Machine-learning estimates, not calculations

Compound & Functional & W_sep [J m⁻²] \\
\hline
Pm-3m Rb3AuO(100) on I41/a BaWO4(001) & ML-r2SCAN+rVV10 & 0.6 \\
P6/mmm LaZn5(0001) on P63/mmc Hf(0001) & ML-r2SCAN+rVV10 & 3.89 \\